Surrogate-model predictions

At the surrogate HSE06 hybrid DFT level, Te_{O}-Br_{O} in monoclinic hafnium oxide (space group #14) shows a binding energy of the complex for neutral defects (energy released on pairing) of 0.77 eV.